# Estimates from a network trained on simulations for known or invented materials (not first-principles results)

We ran ML-DFT (r2SCAN) on Pt4SrLaGe2 (space group P-6m2, hexagonal) and found that its volume-normalised absorption cross-section of a small spherical particle in water over 400–700 nm is 25 μm²/μm³.